Estimates for ideal, clean interfaces

I4/m Hf5Te4(110) on I4/mmm Tb2O2Te(102) | estimated r²SCAN+rVV10 (remark: this method failed a lab check: work of separation) | W<sub>sep</sub> 1.1 J/m²